| formula | symmetry | case | functional | result |
|---|---|---|---|---|
| orthorhombic PaAu2SiTe4 | I222 | temperature: 300 | ML-r²SCAN+rVV10 | isotopically pure average lattice thermal conductivity at 300 K (r2SCAN, BTE) 0.6 W/m-K |
| PdSn on ZnO(0001) | - | - | ML-r²SCAN | interfacial energy 1.3 J m-2 |
| monoclinic Al2TiCl8 | C2/c | - | ML-r²SCAN+U+rVV10 | shear modulus G 6 GPa |
| Cd8Si14Ge2S35O5 | I-42d | - | ML-HSE | predicted band gap E_g 3.6 eV |